Machine-learning estimates, not calculations

When Ti$_{4}$O$_{5}$(101) with a Zr(0001) overlayer is calculated with estimated r²SCAN+rVV10, the work of separation is 3.28 J/m².
When AlGaAs$_{2}$(112) [zincblende (110)] with a FeCo(110) overlayer is calculated with estimated r²SCAN+rVV10 (remark: this method failed a lab check: work of separation), the work of separation is 2.37 J/m².
When V$_{2}$AlC(0001) with a Ti$_{3}$AlN(111) overlayer is calculated with estimated r²SCAN+rVV10, the work of separation is 5.36 J/m².
When Ti$_{3}$Al(10$\bar{1}$0) with a Tm(10$\bar{1}$0) overlayer is calculated with estimated r²SCAN+rVV10, the work of separation is 3 J/m².
We ran estimated r²SCAN+rVV10 on LaSeF(0001) with an InAs(111)A overlayer and found that its work of separation is 0.89 J/m².
We ran estimated r²SCAN+rVV10 on YPt$_{3}$(100) with an Al(110) overlayer and found that its work of separation is 4.6 J/m².
We ran estimated r²SCAN+rVV10 on Fm-3m SnTe(100) on Pm-3m KMgF3(100) and found that its work of separation is 0.27 J/m².
When CoGa(110) with a Zr$_{3}$AlN(021) overlayer is calculated with estimated r²SCAN+rVV10, the work of separation is 3.62 J/m².
When P63/mmc Mg(10-11) on Fm-3m TaC(100) is calculated with estimated r²SCAN+rVV10, the work of separation is 1.92 J/m².
We ran estimated r²SCAN+rVV10 on AlAs(100) with a KDyS$_{2}$(0001) overlayer and found that its work of separation is 0.34 J/m².
When P42/mnm IrO2(100) on Pnma GeS(100) is calculated with estimated r²SCAN+rVV10 (remark: this method failed a lab check: work of separation), the work of separation is 1.68 J/m².
When Im-3m Cr(111) on Pm-3m NbO(100) is calculated with estimated r²SCAN+rVV10, the work of separation is 3.62 J/m².
We ran estimated r²SCAN+rVV10 on Pm-3m BaNbO3(100) on I-4 Ni3P(110) and found that its work of separation is 1.95 J/m².
When ThSe(100) with a CoSi(110) overlayer is calculated with estimated r²SCAN+rVV10, the work of separation is 2.39 J/m².
When BaMoO$_{4}$(101) with an AlInN$_{2}$(110) [wurtzite (10-10)] overlayer is calculated with estimated r²SCAN+rVV10, the work of separation is 1.11 J/m².
When Fm-3m Ir2P(110) on Cmc21 HfGeTe4(010) is calculated with estimated r²SCAN+rVV10 (remark: this method failed a lab check: work of separation), the work of separation is 1.08 J/m².